Machine-learning estimates, not calculations

formula  space group  case  method  result
AlN  -  mobile interstitial Hf, q = +4, wurtzite  estimated r2SCAN  long-range migration barrier 1.94 eV
HfO2  P21/c  vacancy-mediated P_O (V_O partner), q = +3, monoclinic  ML-HSE06  rate-limiting migration barrier 2.45 eV
rock-salt TiN  -  In_N + V_N complex  ML-estimated r2SCAN  migration enthalpy 3.88 eV
wurtzite ZnO  -  Si atom at an interstitial site carrying total charge 0  ML-predicted HSE06  kinetic barrier to long-range diffusion 0.95 eV